Formula; Symmetry; Theory; Largest sphere-integrated spin magnetic moment [μ_B]
GaVP2O8F2; P-1; ML-r2SCAN+U; 0.80
IrFeBa4O8; Cmmm; ML-r2SCAN+U; 3.90
YNiPu; P-62m; ML-r²SCAN; 4.52
PdVGe; Pnma; ML-r²SCAN; 2.00
Ni4Sr8O15; Pmmm; ML-r²SCAN; 0.79
Fe2VSi6; C222; ML-r²SCAN; 0.69
Sc4Np; P4/mbm; ML-r²SCAN; 3.28
Fe5Ca2Ge4; P-1; ML-r²SCAN; 2.83
pyrochlore Ni2Hg2SF6; -; ML-r2SCAN+U; 1.77
CuZnSe2O8; C2/m; ML-r2SCAN+U; 0.73
Sc9Be4Te2MoRh7; Pma2; ML-r²SCAN; 0.96
B2NiPtO6; P21/c; ML-r2SCAN+U; 1.74